* amorphous SiO2/HfO2 stack with an oxide layer whose cations are 75% boron and 25% titanium: ML-r²SCAN (remark: a learned potential made the glass; this method failed a lab check; the HfO2 is largely crystalline) threshold voltage shift -0.097 V
* a-SiO2/a-HfO2 interface with PaO_x interlayer (Pa dose 10.9×10¹⁴ cm⁻²): ML-r²SCAN (remark: a learned potential made the glass; this method failed a lab check; the HfO2 is largely crystalline) threshold voltage shift -0.213 V
* amorphous SiO2/HfO2 stack with an oxide layer whose cations are 75% lutetium and 25% cerium: ML-r²SCAN (remark: a learned potential made the glass; this method failed a lab check; the HfO2 is largely crystalline) threshold voltage shift -0.321 V
* amorphous SiO2/HfO2 with an oxide layer of 50% Ba and 50% Sc: ML-r²SCAN (remark: a learned potential made the glass; this method failed a lab check; the HfO2 is largely crystalline) threshold voltage shift -0.869 V
* amorphous SiO2/HfO2 stack with an oxide layer whose cations are 50% barium and 50% samarium: ML-r²SCAN (remark: a learned potential made the glass; this method failed a lab check; the HfO2 is largely crystalline) threshold voltage shift -1.003 V
* amorphous SiO2/HfO2 stack with an oxide layer whose cations are 75% lithium and 25% boron: ML-r²SCAN (remark: a learned potential made the glass; this method failed a lab check; the HfO2 is largely crystalline) threshold voltage shift -0.806 V
* amorphous SiO2/HfO2 stack with an oxide layer whose cations are 75% gallium and 25% tin: ML-r²SCAN (remark: a learned potential made the glass; this method failed a lab check; the HfO2 is largely crystalline) threshold voltage shift 0.082 V
* amorphous SiO2/HfO2 with an oxide layer of 50% Lu and 50% Th: ML-r²SCAN (remark: a learned potential made the glass; this method failed a lab check; the HfO2 is largely crystalline) threshold voltage shift -0.285 V